Surrogate-model predictions

compound; space group; case; functional; remark; result
Pr2CuGa7; P4mm, no. 99; -; ML-r²SCAN; -; intraband plasma frequency 3.32 eV
RuPS; P2_1/c, no. 14; interstitial H; ML-HSE; further charges may be stable; ε(0/+1) − Ev 0.87 eV
NbSiTe6 (10-1); C2/m, no. 12; -; ML-r2SCAN+rVV10; -; surface energy 0.21 J/m^2
Gd4GaSbS9; Aea2, no. 41; -; ML-r²SCAN; -; effective mass of electrons 7.2 m₀
CoAs on AlP(110); -; -; ML-r²SCAN; -; interface energy E_int 1.20 J/m^2
a-Ti0.9B0.1O1.95 on top of InP; -; -; ML-r2SCAN with hybrid band edges; "a learned potential made the glass; this method failed a lab check"; electron barrier height 1.27 eV
Sn(100)–Y2O3(110) interface; -; -; ML-r2SCAN+rVV10 with HSE06 band edges; -; Ec − EF at the interface 2.09 eV
BiAl0.5Sc0.5O3–AgTaO3 heterointerface, strained to PrScO3 (001); -; -; an ML model of a dielectric-dependent hybrid+SOC; this method failed a lab check; conduction band discontinuity ΔEc (positive if higher in the second layer) 0.02 eV
rhombohedral NaHF2(01-12)/4H SiC(0001)A junction; -; -; ML-r2SCAN+rVV10; this method failed a lab check; work of separation W_sep 1.06 J/m^2
GaAs/GaAs0.1875P0.8125 on Ge(110); -; -; ML-HSE06+SOC; this method failed a lab check; conduction band discontinuity ΔEc (positive if higher in the second layer) 0.16 eV
Pb2AlGeO5; C2/c, no. 15; -; ML-r2SCAN+U; -; G-modulus 25.3 GPa
RbYSi4Pd2; P2/m, no. 10; -; ML-r²SCAN; -; G-modulus 31.5 GPa
SrAgAsO4; Cmcm; Si on As's site; ML-r2SCAN with HSE06 band edges; further charges may be stable; ε(−1/0) − Ev 1.24 eV
amorphous Sb54Nb29Ti17 oxide; -; -; ML-r2SCAN+rVV10; a learned potential made the glass; mass density (ρ) 5.05 g/cm3
Ni5Ga2Ge (114); I4/mmm, no. 139; -; an ML model of the study of adsorption in HSE06 (starting from r2SCAN's structures); -; DFT-HSE06 adsorption energy of atomic carbon 2.58 eV
amorphous Te64Si32Al4 oxide; -; -; ML-r2SCAN+rVV10; a learned potential made the glass; Young modulus 50.8 GPa
trigonal SrSb2O6(11-20)/tetragonal AgAlS2(101); -; -; ML-r2SCAN+rVV10 with HSE06 band edges; -; valence band discontinuity ΔEv (positive if higher in the film) -2.81 eV
TmBiC; C2/c, no. 15; -; ML-HSE; 4f levels left out; estimated Eg 0.00 eV
amorphous SnZnYInOx (Sn:Zn:Y:In = 34:33:17:16); -; -; ML-r2SCAN+rVV10; a learned potential made the glass; per-atom formation energy -2.07 eV per atom
amorphous HfTaAlOx (Hf:Ta:Al = 73:20:7); -; -; ML-r2SCAN+rVV10; a learned potential made the glass; Young modulus 141 GPa
La8ThMg4N8O6; P2_1, no. 4; T = 300 K; ML-r²SCAN; -; lattice thermal conductivity without isotope scattering 2.66 W/(m·K)
KMn6Co5Pt2; Pm-3m, no. 221; -; ML-r²SCAN; -; G-modulus 58 GPa
Ga2AsP(110) with a HfPd3 overlayer; -; -; ML-r²SCAN; -; interface energy E_int 1.13 J/m^2
H in the Al matrix (T = 550 K); -; -; ML-r²SCAN; -; Gibbs free energy of grain boundary segregation -0.20 eV